Learned estimates of DFT results for materials that may not exist:

When ZrNBr (R-3m) is calculated with ML-r2SCAN shifted to the HSE06 gap, the refractive index n (λ = 589 nm) is 2.48.
When monoclinic GaSb₃Se₅ (P2₁/m) is calculated with ML-r2SCAN shifted to the HSE06 gap, the refractive index n (λ = 589 nm) is 4.75.
We ran ML-r2SCAN shifted to the HSE06 gap on tetragonal CsLi₆Y₄U₂SbO₁₈ (I4̄m2) and found that its refractive index n (λ = 589 nm) is 1.94.
We ran ML-r2SCAN shifted to the HSE06 gap on cubic Rb₂SrMgF₆ (Fm3̄m) and found that its refractive index n (λ = 589 nm) is 1.43.
We ran ML-r2SCAN+rVV10 shifted to the HSE06 gap on monoclinic C₁₀H₁₂ClCrO₂ (P2₁) and found that its refractive index n (λ = 589 nm) is 1.85.
When trigonal BaZnMnF₆ (P312) is calculated with ML-r2SCAN+U shifted to the HSE06 gap, the refractive index n (λ = 589 nm) is 1.48.
When Ra2Zn2CuHgP2F7 (P21/m) is calculated with ML-r2SCAN shifted to the HSE06 gap, the refractive index n (λ = 589 nm) is 2.59.
When FrRb2CdIn7Br14 (P-1) is calculated with ML-r2SCAN+rVV10 shifted to the HSE06 gap, the refractive index n (λ = 589 nm) is 2.26.
When monoclinic C₁₂H₁₂B₂N₄ (P2₁/c) is calculated with ML-r2SCAN+rVV10 shifted to the HSE06 gap, the refractive index n (λ = 589 nm) is 1.90.
When triclinic AgCuPO₄ (P1̄) is calculated with ML-r2SCAN shifted to the HSE06 gap + spin-orbit coupling, the refractive index n (λ = 589 nm) is 2.08.
We ran ML-r2SCAN shifted to the HSE06 gap on triclinic Ag₄TiO₄ (P1̄) and found that its refractive index n (λ = 589 nm) is 2.62.
When monoclinic MnAlPoO₆ (C2/c) is calculated with ML-r2SCAN+U shifted to the HSE06 gap, the refractive index n (λ = 589 nm) is 2.81.